Machine-learning estimates, not calculations

| Formula | Functional | Remark | Result |
|---|---|---|---|
| aluminum(111) bonded to baddeleyite-structured hafnium oxide (111) | surrogate r²SCAN+rVV10 | this method failed a lab check: a work of adhesion's change between two substrates | interfacial cleavage energy 1.15 J/m² |
| zinc chloride (110) [Pna2_1] covered by iridium oxide (110) [P4_2/mnm] | surrogate r²SCAN+rVV10 | this method failed a lab check: work of separation | work of separation (WoS) 1.11 J/m² |
| SnF3(111) [Fm-3m] covered by strontium yttrium oxide (100) [Pnma] | surrogate r²SCAN+rVV10 | - | work of separation (WoS) 1.07 J/m² |
| dysprosium dihydride (111) [Fm-3m] covered by tungsten monoboride (112) [I4_1/amd] | surrogate r²SCAN+rVV10 | - | work of separation (WoS) 2.71 J/m² |
| sodium fluoride (100) [Fm-3m] covered by thorium monophosphide (100) [Fm-3m] | surrogate r²SCAN+rVV10 | this method failed a lab check: work of separation | work of separation (WoS) 0.44 J/m² |
| ruthenium(0001) bonded to Y-terminated yttrium diboride (11−21) | surrogate r²SCAN+rVV10 | this method has passed no lab check, and failed one on pairs that react | interfacial cleavage energy 3.06 J/m² |
| calcium(001) bonded to Si-terminated trimolybdenum silicide (110) | surrogate r²SCAN+rVV10 | this method has passed no lab check, and failed one on pairs that react | interfacial cleavage energy 2.18 J/m² |
| I4/mcm Nb5Si3(101) on Pm-3m TbMg(110) | surrogate r²SCAN+rVV10 | - | work of separation (WoS) 2.47 J/m² |
| Pmn21 WTe2(001) on P63/mmc Pm(0001) | surrogate r²SCAN+rVV10 | - | work of separation (WoS) 1.88 J/m² |
| P63mc Ru7B3(0001) on Fm-3m VH2(111) | surrogate r²SCAN+rVV10 | - | work of separation (WoS) 3.72 J/m² |
| copper cadmium tin sulfide (001) [I-42m] covered by zirconium diboride (11-20) [P6/mmm] | surrogate r²SCAN+rVV10 | this method failed a lab check: work of separation | work of separation (WoS) 2.13 J/m² |
| Im-3m Li(111) on R-3c Fe2O3(0001) | surrogate r²SCAN+rVV10 | this method failed a lab check: work of separation | work of separation (WoS) 3.31 J/m² |
| P42/mnm RuO2(110) on P63/mmc C(0001) | surrogate r²SCAN+rVV10 | - | work of separation (WoS) 0.41 J/m² |
| AgYTe2(001) [P-42_1m] covered by hafnium dodecaboride (100) [Fm-3m] | surrogate r²SCAN+rVV10 | this method failed a lab check: work of separation | work of separation (WoS) 1.38 J/m² |
| silver cobalt oxide (0001) [P6_3/mmc] covered by Mo3Ge(110) [Pm-3n] | surrogate r²SCAN+rVV10 | this method failed a lab check: work of separation | work of separation (WoS) 3.06 J/m² |
| TbZn(110) [Pm-3m] covered by TiGa3(112) [I4/mmm] | surrogate r²SCAN+rVV10 | - | work of separation (WoS) 2.48 J/m² |
| Pm-3m SrMg(100) on Fm-3m Al(100) | surrogate r²SCAN+rVV10 | - | work of separation (WoS) 1.82 J/m² |
| lithium iodide (111) [Fm-3m] covered by Cu2SnTe3(101) [Imm2] | surrogate r²SCAN+rVV10 | this method failed a lab check: work of separation | work of separation (WoS) 0.28 J/m² |
| rubidium selenide (110) [Fm-3m] covered by calcium zirconate (100) [Pnma] | surrogate r²SCAN+rVV10 | - | work of separation (WoS) 0.88 J/m² |
| yttrium(0001) bonded to Al-terminated Ta2AlC(0001) | surrogate r²SCAN+rVV10 | this method has passed no lab check, and failed one on pairs that react | interfacial cleavage energy 2.96 J/m² |
| silver sulfate (001) [Fddd] covered by copper(111) [Fm-3m] | surrogate r²SCAN+rVV10 | this method failed a lab check: work of separation | work of separation (WoS) 1.41 J/m² |
| tantalum hemicarbide (10-10) [P-3m1] covered by Ta5N6(0001) [P6_3/mcm] | surrogate r²SCAN+rVV10 | - | work of separation (WoS) 4.54 J/m² |
| ferric oxide (01-12) [R-3c] covered by ruthenium(10-11) [P6_3/mmc] | surrogate r²SCAN+rVV10 | this method failed a lab check: work of separation | work of separation (WoS) 2.22 J/m² |
| bismuth indate (100) [Pna2_1] covered by germanium(110) [Fd-3m] | surrogate r²SCAN+rVV10 | - | work of separation (WoS) 1.49 J/m² |
| C2/c Ta2O5(100) on R-3m NaRhO2(0001) | surrogate r²SCAN+rVV10 | - | work of separation (WoS) 1.01 J/m² |
| P6/mmm LaZn5(10-10) on Fm-3m ThGe(100) | surrogate r²SCAN+rVV10 | - | work of separation (WoS) 2.03 J/m² |
| LaCd(110) [Pm-3m] covered by cadmium(10-10) [P6_3/mmc] | surrogate r²SCAN+rVV10 | - | work of separation (WoS) 1.72 J/m² |
| Cmcm Pd3Te2(010) on Pnma CaZrO3(100) | surrogate r²SCAN+rVV10 | this method failed a lab check: work of separation | work of separation (WoS) 1.03 J/m² |
| Pnma TcP3(100) on Fddd BaAu2P4(001) | surrogate r²SCAN+rVV10 | - | work of separation (WoS) 1.54 J/m² |
| tantalum diboride (0001) [P6/mmm] covered by technetium(0001) [P6_3/mmc] | surrogate r²SCAN+rVV10 | - | work of separation (WoS) 5.49 J/m² |
| tantalum nitride (10-10) [P-62m] covered by MgAu(110) [Pm-3m] | surrogate r²SCAN+rVV10 | - | work of separation (WoS) 2.74 J/m² |
| ruthenium disulfide (100) [Pa-3] covered by silicon disulfide (110) [Ibam] | surrogate r²SCAN+rVV10 | - | work of separation (WoS) 0.63 J/m² |